Surrogate-model predictions

ML-r²SCAN+rVV10 predicts that Sr-terminated SrMoO₃(001) (cubic perovskite structure) with a Pb(001) overlayer (remark: this method has passed no lab check, and failed one on pairs that react) has an interfacial work of separation of 0.7 J/m2.

ML-r²SCAN+rVV10 predicts that R-3m Y2C(0001) on P6422 TaSi2(10-10) has an interfacial work of separation of 3.05 J/m2.

ML-r²SCAN+rVV10 gives P63/mmc TiSe(10-10) on P-31m CdAs2O6(10-10) (remark: this method failed a lab check: work of separation) an interfacial work of separation of 2.9 J/m2.

ML-r²SCAN+rVV10 predicts that Cu3Au-type VIr₃(110) on CsCl-type VTc(110) has an interfacial work of separation of 5.57 J/m2.

ML-r²SCAN+rVV10 predicts that monoclinic SrGa₄O₇(100) on orthorhombic GaO₂H(100) has an interfacial work of separation of 1.35 J/m2.

ML-r²SCAN+rVV10 gives P41212 TeO2(100) on P212121 ZnO2H2(001) an interfacial work of separation of 0.69 J/m2.

ML-r²SCAN+rVV10 predicts that Nb(110) on YTaO4(−111) (M′-fergusonite structure) (remark: this method failed a lab check: a work of adhesion's change between two substrates) has an interfacial work of separation of 1.85 J/m2.

ML-r²SCAN+rVV10 predicts that orthorhombic MoGe₂(100) on hexagonal Nb₃Se₄(11-20) has an interfacial work of separation of 1.53 J/m2.

ML-r²SCAN+rVV10 predicts that Fm-3m TbTe(100) on Pca21 PtGeSe(010) (remark: this method failed a lab check: work of separation) has an interfacial work of separation of 1.3 J/m2.

ML-r²SCAN+rVV10 gives cubic HfRu(110) on cubic HfO₂(110) (remark: this method failed a lab check: work of separation) an interfacial work of separation of 2.3 J/m2.

ML-r²SCAN+rVV10 gives orthorhombic HfSi(110) on body-centered cubic Mo(110) an interfacial work of separation of 4.14 J/m2.

ML-r²SCAN+rVV10 gives cubic Nb₃Pt(111) on face-centered cubic Rh(111) an interfacial work of separation of 5.02 J/m2.

ML-r²SCAN+rVV10 gives tetragonal MoSi₂(101) on half-Heusler YPtSb(110) (remark: this method failed a lab check: work of separation) an interfacial work of separation of 2.22 J/m2.

ML-r²SCAN+rVV10 predicts that LiGaO₂(100) (β-NaFeO2 structure) with an In(101) overlayer (remark: this method failed a lab check: a work of adhesion's change between two substrates) has an interfacial work of separation of 1.25 J/m2.

ML-r²SCAN+rVV10 gives antifluorite K₂S(110) on chalcopyrite CaGeN₂(110) an interfacial work of separation of 0.61 J/m2.

ML-r²SCAN+rVV10 gives NaCl-type TbN(100) on cubic ZrO₂(110) an interfacial work of separation of 2.17 J/m2.